Surrogate-model predictions

SiSe2 (100) on top of LiCoO2 (10-14)
functional: estimated r2SCAN+rVV10
work of separation: 0.32 J/m²

ScNiSb (110) on top of triclinic HfZrO4 (101) [baddeleyite (-101)]
functional: estimated r2SCAN+rVV10
work of separation: 1.53 J/m²

LaGa2 (10-12) on top of TiC (100)
functional: estimated r2SCAN+rVV10
work of separation: 2.1 J/m²

I-43d Y2C3(100) on P63/mmc Be(0001)
functional: estimated r2SCAN+rVV10
work of separation: 2.11 J/m²

CoSn2 (101) on top of hexagonal MoTe2 (0001)
functional: estimated r2SCAN+rVV10
remark: this method failed a lab check: work of separation
work of separation: 0.38 J/m²

Mo2C (101) on top of KN3 (100)
functional: estimated r2SCAN+rVV10
remark: this method failed a lab check: work of separation
work of separation: 1.12 J/m²

P63/mmc InSe(0001) on P-3m1 SnS2(0001)
functional: estimated r2SCAN+rVV10
work of separation: 0.19 J/m²

OsAl2 (110) on top of BaNiF6 (11-20)
functional: estimated r2SCAN+rVV10
work of separation: 2.03 J/m²